formula; functional; Schottky barrier to the conduction band [eV]
indium(101) on a Ti-terminated tetragonal perovskite-structured lead titanate (100) substrate; ML-r²SCAN+rVV10 with HSE06 band edges; 0.6
vanadium(110) on an indium oxide (110) (bixbyite type) substrate; ML-r²SCAN+rVV10 with HSE06 band edges; -0.6
nickel monoaluminide (110) on an olivine-structured beryllium aluminate (100) substrate; ML-r²SCAN+rVV10 with HSE06 band edges; 4.8
rhodium(111) on a zircon-structured yttrium orthovanadate (110) substrate; ML-r²SCAN+rVV10 with HSE06 band edges; 0.7
Zn(0001) on C(110) (diamond structure); ML-r²SCAN+rVV10 with HSE06 band edges; 4.0
thallium(0001) on a rock salt-structured lithium fluoride (001) substrate; ML-r²SCAN+rVV10 with HSE06 band edges; 5.7
nickel(001) on a rock salt-structured potassium chloride (001) substrate; ML-r²SCAN+rVV10 with HSE06 band edges; 2.3
cobalt(0001) on a hafnium oxide (001) (baddeleyite type) substrate; ML-r²SCAN+rVV10 with HSE06 band edges; 1.8